Estimates, from a fitted model

Columns: ML-estimated band gap [electron volts]; ML-estimated bulk modulus [GPa]; ML-estimated formation enthalpy [eV/at.]
In5S6 [C2/m] is 0.81 47 -0.67
In0.78Ga0.22As is 0.54 61 -0.31
La3SiS6Cl is 3.22 55 -2.09
Sn0.08Ti0.92Se2 [P-3m1] is 0.08 38 -1.16
Bi3Sr4S8H is 1.20 44 -1.29
K0.05Na0.95SnI2Br is 2.09 15 -0.97
Ag10InGd6K3Te17 is 1.01 36 -0.89
Al0.89Si0.11P is 2.33 90 -0.73
TiCu0.04Ni0.96W0.028O3 is 2.44 190 -2.47
BiAgRb2Cl6 is 2.67 27 -1.48
CeBrO is 3.09 53 -3.29
Zr0.3Ti0.7S3 is 1.21 46 -1.36
V6Fe3.2Co0.8Cu3O24 is 1.78 80 -1.92
Ba2CuGe0.5Pd1.5O7 is 1.57 90 -1.75
Cu3Sb0.79Sn0.21S4 is 0.91 70 -0.31
C4Cu4Pt is 1.21 130 0.39
ScGeSe3 is 1.53 40 -1.12
PrAl2Se4F is 2.19 54 -1.82
Tl0.05TePb0.95 is 0.32 40 -0.36
Sn3NaP3 is 1.42 34 -0.27
Cs2Ba6S7 is 3.56 35 -2.15
K1.95Li0.05S is 2.33 22 -1.33
CoBaSN is 0.68 69 -0.99
Si0.7C0.3 is 1.34 150 -0.04
LiIn0.57Te2Ga0.43 is 1.80 29 -0.70
AlAs0.94P0.06 is 2.16 75 -0.61
H1.2Cl0.8 is 8.08 5.2 -0.48
Ga8Cs2Se13 is 2.69 27 -0.93
Sm0.05Dy0.95TlS2 is 2.01 48 -1.65
CdGe0.03O0.97 is 2.57 150 -1.34
Cu2B2Se5 is 2.39 61 -0.25